Approximate values from a learned model (not calculations).

formula  symmetry  case  method  remark  result
MgS/In0.5625Al0.4375As0.25P0.75 interface (substrate: InP(001))  -  -  ML-HSE06+SOC  this method failed a lab check  hole barrier from the first layer into the second -1.86 eV
germanium(IV) sulfide  P1, no. 1  -  ML-r²SCAN and r²SCAN+rVV10  -  static dielectric constant 7.5
phosphorus(V) oxide  C2/m, no. 12  Cr substitutional on P (CrP), in the growth environment that most promotes this defect  ML-r²SCAN with HSE06 band edges  further charges may be stable  formation energy with Fermi level in mid gap 0.84 eV
RbKHgO2  I4mm  -  ML-r2SCAN meta-GGA  -  mean linear thermal expansion at 300 K 25.3 ppm/K
crystalline Zr3Mo gate on a-SiO2  -  -  ML-r2SCAN meta-GGA  a learned potential made the glass; this method failed a lab check  effective work function 3.58 eV
amorphous Si79Zn11Ga10 oxide  -  -  ML-r²SCAN with HSE06's shift  a learned potential made the glass; this method failed a lab check  predicted Tauc gap 5.45 eV
Mg(AuO4)2·2H2O  C2/m  -  ML-HSE06 hybrid DFT  -  predicted band gap 3.30 eV
InxAl1−xP (x = 0.3125)/AlxGa1−xAs (x = 0.625) interface (substrate: In0.3125Al0.6875P(001))  -  -  ML-HSE06+SOC  this method failed a lab check  electron barrier from the first layer into the second 0.26 eV